Crystal & Functional & Remark & Reversible work of separation per unit interface area [J/m²] \\
\hline
two-layer ReSeS slab & ML-r²SCAN+rVV10 & this method failed a lab check & 0.333 \\
bilayer Ti2SbTe2 & ML-r²SCAN+rVV10 & this method failed a lab check & 0.382 \\
two-layer Ta2GeTe4 slab & ML-r²SCAN+rVV10 & this method failed a lab check & 0.338 \\
two-layer CrCuP2S6 slab & ML-r²SCAN+rVV10 & this method failed a lab check & 0.268 \\
two-layer PdBiS slab & ML-r²SCAN+rVV10 & this method failed a lab check & 0.512 \\
two-layer ZnBr2 slab & ML-r²SCAN+rVV10 & this method failed a lab check & 0.189 \\
two-layer VAlTe4 slab & ML-r²SCAN+rVV10 & this method failed a lab check & 0.307 \\
two-layer YI3 slab & ML-r²SCAN+rVV10 & this method failed a lab check & 0.171 \\
two-layer MnTe slab & ML-r²SCAN+rVV10 & this method failed a lab check & 0.318 \\
two-layer TiNbSe4 slab & ML-r²SCAN+rVV10 & this method failed a lab check & 0.356 \\
two-layer Zr5Te2Se4 slab & ML-r²SCAN+rVV10 & this method failed a lab check & 0.403 \\
two-layer CoCrSe5 slab & ML-r²SCAN+rVV10 & this method failed a lab check & 0.490 \\
two-layer HfSeTe slab & ML-r²SCAN+rVV10 & this method failed a lab check & 0.292 \\
bilayer CNiTe & ML-r²SCAN+rVV10 & this method failed a lab check & 0.383 \\
two-layer CoNiS4 slab & ML-r²SCAN+rVV10 & this method failed a lab check & 0.791 \\